Estimates from a network trained on simulations for real and hypothetical materials (not calculations):

[ML-r2SCAN+rVV10] In2CdGeTe8 (No. 146): average electron effective mass = 0.5 m0
[ML-DFT-r2SCAN] stack with Rb oxide between amorphous SiO2 and amorphous HfO2 at a coverage of 10.9×10¹⁴ cations/cm² (remark: a learned potential made the glass; this method failed a lab check; the HfO2 is largely crystalline): shift in threshold voltage = -2.19 V
[ML-HSE06+SOC] In0.4375Al0.5625As0.4375P0.5625/In0.6875Ga0.3125As0.8125P0.1875 on InP(001) (remark: this method failed a lab check): CBM of the second layer relative to the first layer = -0.7 eV
[ML-DFT-r2SCAN] indium bismuth platinum sulfide (In4Bi2Pt15S18) (No. 162): static dielectric constant = 27
[ML-DFT-r2SCAN] lanthanum tantalum oxide (LaTa3O9) (No. 11), (10-1) slab, from the bulk band edges: ionization potential = 6.5 eV
[ML-r2SCAN+rVV10] SnCu3Na3Te4Se2 (No. 42): B_0 = 35 GPa
[ML-DFT-r2SCAN] copper gallium vanadium nitride (Cu2GaVN4) (No. 61): G-modulus = 53 GPa
[ML-r2SCAN+rVV10] P4/mmm TiAl(101) on Cmc21 Bi2SiO5(100) (remark: this method failed a lab check): interface separation energy = 3.6 J m-2